Estimates for ideal, clean interfaces

[surrogate r2SCAN+rVV10] cubic TiRu(100)/hexagonal Ti5Si3(0001) interface: work of separation W_sep = 4.42 J/m²
[surrogate r2SCAN+rVV10] Fd-3m LaNi2(100) on Fm-3m Xe(111) (remark: this method failed a lab check: work of separation): work of separation W_sep = 0.21 J/m²